Estimates for ideal, clean interfaces

| formula | method | remark | work of separation [J/m²] |
|---|---|---|---|
| hexagonal InN(11-20) with a hexagonal Mg(10-11) overlayer | estimated r2SCAN+rVV10 | this method failed a lab check: work of separation | 1.83 |
| hexagonal BN(0001) with a cubic TiRu(100) overlayer | estimated r2SCAN+rVV10 | this method failed a lab check: work of separation | 1.32 |
| cubic Sc3InN(110) with an orthorhombic Zr2Se(010) overlayer | estimated r2SCAN+rVV10 | - | 1.93 |
| cubic AlP(110) with a hexagonal AuSn(0001) overlayer | estimated r2SCAN+rVV10 | this method failed a lab check: work of separation | 1.3 |
| cubic AuZn(100) with an orthorhombic Zr2Se(010) overlayer | estimated r2SCAN+rVV10 | - | 2.69 |
| tetragonal TaTe4(110) with a cubic LaRh2(110) overlayer | estimated r2SCAN+rVV10 | - | 2.09 |
| trigonal SrMg2Bi2(10-11) with an orthorhombic Ag2GeS3(100) overlayer | estimated r2SCAN+rVV10 | - | 0.69 |
| P21/m Ir4Si5(001) on P-3m1 SiTe2(01-11) | estimated r2SCAN+rVV10 | - | 1.62 |
| hexagonal Sr3GaN3(0001) with an orthorhombic SiS2(010) overlayer | estimated r2SCAN+rVV10 | - | 0.35 |
| cubic Xe(100) with a hexagonal Zr(10-10) overlayer | estimated r2SCAN+rVV10 | this method failed a lab check: work of separation | 0.27 |
| hexagonal NbN(10-12) with an orthorhombic YSi(010) overlayer | estimated r2SCAN+rVV10 | - | 2.81 |
| P42/mnm RuO2(100) on Fm-3m SnTe(100) | estimated r2SCAN+rVV10 | this method failed a lab check: work of separation | 1.16 |
| Pm-3m YZn(111) on Pm-3m Na3OCl(100) | estimated r2SCAN+rVV10 | this method failed a lab check: work of separation | 1.94 |
| tetragonal TiAl3(001) with a cubic PdCu3(111) overlayer | estimated r2SCAN+rVV10 | - | 3.68 |
| cubic LaSn3(100) with a tetragonal Mo2N(001) overlayer | estimated r2SCAN+rVV10 | - | 2.17 |
| tetragonal NbAs(103) with an orthorhombic Ti6Ge5(010) overlayer | estimated r2SCAN+rVV10 | - | 2.57 |
| rhombohedral Al2O3(01-12) with a hexagonal SrAg5(11-21) overlayer | estimated r2SCAN+rVV10 | this method failed a lab check: work of separation | 1.02 |
| orthorhombic PdSi(101) with a hexagonal YCu5(0001) overlayer | estimated r2SCAN+rVV10 | - | 2.96 |
| Fm-3m Ir(100) on P-3m1 Nd2O3(01-11) | estimated r2SCAN+rVV10 | this method failed a lab check: work of separation | 1.89 |
| Ba(110) on a Nb2O5(110) substrate | estimated r2SCAN+rVV10 | this method failed a lab check: a work of adhesion's change between two substrates | 2.16 |
| orthorhombic CuSbS2(001) with a B1 ThSe(100) overlayer | estimated r2SCAN+rVV10 | this method failed a lab check: work of separation | 2.01 |
| Zr(0001) on WSi-ended W5Si3(110) (W5Si3 structure) | estimated r2SCAN+rVV10 | this method has passed no lab check, and failed one on pairs that react | 4.33 |
| cubic FeNi3(110) with a rhombohedral NiS(11-20) overlayer | estimated r2SCAN+rVV10 | - | 3.28 |
| cubic Cs2PtCl6(110) with an orthorhombic TiSi(110) overlayer | estimated r2SCAN+rVV10 | this method failed a lab check: work of separation | 1.14 |